PtPb4 on InAlAs2(110) by ML-r²SCAN → interfacial energy per unit area (γ_int) 0.6 J/m^2
BaLaSiS3 (space group P21/c, No. 14) by ML-HSE06 → predicted energy band gap 1.5 eV
Sm5Ru2 intermetallic (space group C2/c, No. 15) by ML-r²SCAN → ρ(300 K) 213 micro-ohm cm
amorphous Zr61Cu28La11 oxide by ML-r²SCAN (remark: a learned potential made the glass) → static dielectric constant 22
BaSnO3/LaScxLu1−xO3 (x = 0.5) heterostructure grown on KTaO3(001) by an ML model of a dielectric-dependent hybrid + SOC (remark: this method failed a lab check) → VBM of BaSnO3 relative to LaSc0.5Lu0.5O3 -1.1 eV
CdZnAs4 (space group Pc) by ML-r²SCAN (remark: without LO-TO splitting) → highest phonon wavenumber at q = 0 (without LO–TO splitting) 267 cm⁻¹
MgPtIrO6 (magnesium platinum iridium oxide) (space group P-31c, No. 163) by ML-r²SCAN+U → compression modulus 135 GPa
Rb4CrBi2 intermetallic (space group I4/mcm, No. 140) by ML-r²SCAN → E_f -0.3 eV atom⁻¹
YTe (yttrium monotelluride) (space group P-6m2, No. 187) by ML-r²SCAN+rVV10 → plasma energy 2.0 eV
C24H36Ti2NiO8 (space group P1, No. 1) by ML-r²SCAN+rVV10 → mh 14 m₀
Sb2BeO6 (space group C2/c, No. 15) by ML-r²SCAN → E_f -1.7 eV atom⁻¹
Bi2OF5 (space group P4/mmm, No. 123) by ML-r²SCAN → compression modulus 82 GPa
Na6MnV2TeSe8 (space group Cmc21) by ML-r²SCAN+D4 → average LTC at 300 K excluding isotope scattering, from r2SCAN Boltzmann transport calculations 0.5 W m⁻¹ K⁻¹
Tl(0001) on a SrO(110) substrate by ML-r²SCAN+rVV10 (remark: this method failed a lab check) → W_sep 0.9 J/m^2
CuCr4VSn8 (space group F-43m) by ML-r²SCAN → compression modulus 66 GPa
Mg2SnGeN4 (space group Pmn21, No. 31), substitutional Li on the Mg site (Li_Mg) by ML-DD-RSH-CAM (remark: further charges may be stable) → charge-state transition level (0/−) referenced to the VBM 1.4 eV